Estimated by a model fitted to DFT

At the ML-HSE06 level, the v_Ga-Co_i associate in β-Ga2O3 shows an association energy (Fermi energy at mid-gap, isolated defects minus complex) of 3.95 eV.